Approximate values: calculated results with some random noise added.

Next is a potassium–gallium defect pair (K(Sn)–Ga(Sn)) in alpha-tin(II) oxide, where approximate HSE puts the binding energy (positive if they attract) (between neutral defects) at 0.27 eV.
For reference, the approximate LDA (Quantum ESPRESSO, on a learned potential's structure, mesh ang: 31) segregation energy per defect for the Mo Σ5(210) GB with S inserted into cavity 1 is about -2.6 eV.
This section concerns a nitrogen–hafnium defect pair (N(O)–Hf(Si)) in α-quartz silicon(IV) oxide, whose transition level below conduction band (+2/+1) in approximate HSE is 6.57 eV.
According to approximate HSE, the transition level above valence band (+2/+1) for La on Hf's site in HfZrO4 (Pc, an ordered alloy) (remark: the host may rearrange around La_Hf(+1); the host may rearrange around La_Hf(+2)) equals about 0.00 eV.
For the work of separation of rhombohedral NiTiO3(10-11) on top of tetragonal Ba2HfS4(001), approximate r2SCAN+rVV10 yields 0.7 J/m².
We consider a vacancy–phosphorus defect pair (V(Ge)–P(Si)) in zinc blende Si0.5Ge0.5 (an ordered alloy) (remark: P_Si–v_Ge(+1) can rearrange into a lower defect; P_Si–v_Ge(0) can rearrange into a lower defect; at or just beyond a band edge in HSE06), for which the approximate HSE transition level below conduction band (+1/0) is 1.1 eV.
For a vacancy–sulfur defect pair (V(Si)–S(C)) in 4H-carborundum (remark: S_C–v_Si can rearrange into a lower defect; v_Si can rearrange into a lower defect), the approximate HSE binding energy (positive if they attract) (between neutral defects) is about 6.10 eV.
Modelling the nickel–vacancy pair moving on the tantalum sublattice in WC-type tantalum(III) nitride with approximate r²SCAN, one finds that the migration barrier (within the (0 0 1) plane) is 2.6 eV.
In this work, the binding energy (positive if they attract) (C_Al(+2) + Mg_Al(0) → C_Al–Mg_Al(+2)) for a magnesium–carbon defect pair (Mg(Al)–C(Al)) in α-aluminum(III) oxide at the approximate PBE0 level is about 0.8 eV.
For the segregation energy per defect for a Σ3(112) boundary in tungsten with H occupying interstitial void 3 and P substituting for W at the compressed site, the approximate r2SCAN (VASP, on a learned potential's structure, coarse mesh, spin orbit: True) value is about -0.5 eV.
